A fitted model's guesses (not calculations)

When CoF₆RbTlZn (P6̄m2) is calculated with ML-r2SCAN+U, the ΘD is 273 K.